- orthorhombic Al3AgAs2Te2 (No. 35): ML-r2SCAN+rVV10 compression modulus 61 GPa
- rhombohedral bismuth chromite (No. 160): ML-r2SCAN+U compression modulus 130 GPa
- monoclinic Pb3ZrO8 (No. 10): ML-r²SCAN compression modulus 152 GPa
- triclinic Nb12HgSe16 (No. 2): ML-r2SCAN+rVV10 compression modulus 80 GPa
- rhombohedral CuTlU2Sm2S8 (No. 166): ML-r²SCAN compression modulus 51 GPa
- Th10Pt8Sn5 (I4/mcm): ML-r²SCAN compression modulus 107 GPa
- rhombohedral Ti15Si14As3Pb6 (No. 146): ML-r²SCAN compression modulus 94 GPa
- YPtCo (Pnma): ML-r²SCAN compression modulus 125 GPa
- hexagonal CuDySi (No. 194): ML-r²SCAN compression modulus 103 GPa
- rhombohedral PdBi4Ni2Sc6Mg8 (No. 160): ML-r²SCAN compression modulus 66 GPa
- tetragonal InPt4La2Ge3 (No. 115): ML-r²SCAN compression modulus 130 GPa
- tetragonal NiMgLaSi2 (No. 119): ML-r²SCAN compression modulus 94 GPa
- rhombohedral YScO2 (No. 166): ML-r²SCAN compression modulus 120 GPa
- triclinic Zn3CrP4 (No. 1): ML-r2SCAN+rVV10 compression modulus 85 GPa
- Cr2Ti2In3 (P-3m1): ML-r²SCAN compression modulus 84 GPa
- triclinic GaSr2K4As5O18 (No. 2): ML-r²SCAN compression modulus 47 GPa